Predictions of a model fitted to DFT for possibly hypothetical materials:

- SrAg2SiS4 [I222], F on S's site, in the growth that favours it most: ML-r2SCAN with HSE06 band edges (remark: further charges may be stable) formation energy for EF in the middle of the band gap 1.78 eV